Estimates for ideal, clean interfaces

## Im-3m Cr(110) on P42/mnm RuIn3(101)
ML-estimated r2SCAN+rVV10 results
remark: this method failed a lab check: work of separation
ideal work of separation: 2.81 J/m2